Rough figures, taken from calculations and perturbed at random

Within approximate HSE06 hybrid DFT, a vacancy of O next to a vacancy of O in monoclinic ZrO2 in P21/c is found to have a (−/0) acceptor level above the valence band of 4.27 eV.
Within approximate HSE06 hybrid DFT, F_{O}–In_{Hf} in monoclinic hafnium oxide is found to have a binding energy Eb (F_{O}^{+} + In_{Hf}^{0} -> (F_{O}-In_{Hf})^{+}, isolated defects minus complex) of 0.45 eV.
C_{Al}–Ge_{Al} in alpha-alumina in R-3c was studied in approximate HSE06 hybrid DFT, where its binding energy Eb (C_{Al}^{-} + Ge_{Al}^{+} -> (C_{Al}-Ge_{Al})^{0}, isolated defects minus complex) equals 1.43 eV.
Within approximate HSE06 hybrid DFT, In_{Si}–S_{Si} in silicon is found to have a (0/+) donor level above the valence band of 0.82 eV.
Cd_{Ga}–F_{N} in gallium nitride was studied in approximate HSE06 hybrid DFT, where its binding energy Eb (Fermi level in the middle of the gap, isolated defects minus complex) equals 1.56 eV.
Within approximate HSE06 hybrid DFT, Ge_{Si}–V_{Si} in α-quartz silica (remark: Ge_Si–v_Si can rearrange into a lower defect) is found to have a binding energy Eb (Ge_{Si}^{0} + V_{Si}^{0} -> (Ge_{Si}-V_{Si})^{0}, isolated defects minus complex) of 0.58 eV.
Be on Al's site next to Si on Al's site in wurtzite AlN in P63mc was studied in approximate HSE06 hybrid DFT, where its binding energy Eb (Be_{Al}^{0} + Si_{Al}^{+} -> (Be_{Al}-Si_{Al})^{+}, isolated defects minus complex) equals 0.46 eV.
Mg on Hf's site next to Ta on Hf's site in HfZrO4 in Pc (an ordered alloy) was studied in approximate HSE06 hybrid DFT, where its binding energy Eb (Mg_{Hf}^{-} + Ta_{Hf}^{+} -> (Mg_{Hf}-Ta_{Hf})^{0}, isolated defects minus complex) equals -0.18 eV.
Hf_{In}–Li_{Zn} in IGZO in P2/m (chemically ordered alloy) was studied in approximate HSE06 hybrid DFT, where its binding energy Eb (neutral pair from neutral constituents, isolated defects minus complex) equals 2.7 eV.